# Learned estimates of DFT results for known or invented materials (not first-principles results)

[ML-r²SCAN] Ni3CrTi3B9C4 [Pm-3m]: orientation-averaged linear expansion coefficient α(300 K) = 6 10⁻⁶/K